Surrogate-model predictions

| Formula | Theory | Work of separation [J/m²] |
|---|---|---|
| cubic Cu3Au(111) on hexagonal Pt2B(10-10) | ML-estimated r2SCAN+rVV10 | 2.9 |